Surrogate-model predictions

At the ML-predicted r2SCAN level, Si-site Li with an adjacent Si vacancy carrying total charge +1 in 4H-SiC shows a kinetic barrier to long-range diffusion of 3.95 eV.